ML-r2SCAN meta-GGA predicts that ScRu3Ga2 (P-3m1) has a modulus of elasticity in shear of 87 GPa.
ML-r2SCAN meta-GGA gives cerium dioxide (121) (Pbca, #61) (from the bulk band edges) an IP of 6.6 eV.
ML-DD-RSH-CAM with spin-orbit coupling predicts that HgBeO₂ (Pna2₁, #33) has a predicted E_gap of 2.5 eV.
ML-RPBE predicts that VBNi₂ (001) (Cmcm, #63) has a ΔE_N (RPBE) of -1.3 eV.
ML-r2SCAN meta-GGA predicts that Sm₂GeO₅ (101) (Pnma, #62) (from the bulk band edges) (remark: 4f levels left out) has an IP of 6.4 eV.
ML-r²SCAN+rVV10 gives CuInHfSe₃ (100) (P2₁/m, #11) a γ_surf of 0.2 J m⁻².
ML-r2SCAN meta-GGA gives AcNpO5 (Immm) a valence-band hole effective mass of 1.9 m0.
ML-r2SCAN meta-GGA gives Ti₄GeN₃ (P6₃/mmc, #194) a r2SCAN plasma frequency of 4.4 eV.
ML-HSE06 on a learned potential's paths gives Rbᵢ diffusion in RbCd₅Cl₁₁ (C2/m, #12) (ion charge: 1, path: the easiest) a migration energy of 0.5 eV.
ML-r²SCAN+rVV10 gives Mg₂HfSn₂Se₈ (P4₃, #78) (remark: without LO-TO splitting) a highest phonon wavenumber at q = 0 (without LO–TO splitting) of 284 cm⁻¹.
an ML model of the study of a defect (r²SCAN, against HSE06's band edges) gives Co on Al's site in GaAl7N8 (Cm) (remark: further charges may be stable) a ΔEf of the defect at midgap under optimal growth conditions for its formation of 2.5 eV.
ML-r2SCAN meta-GGA predicts that LaNbPO (P4/nmm, #129) has a plasma frequency ωp of 3.2 eV.